Surrogate-model predictions for possibly hypothetical materials (not simulated directly).

ML-r2SCAN+rVV10 run on Cu4Sn11Te16(001) slab (P4/mmm) finished: work function = 5.0 eV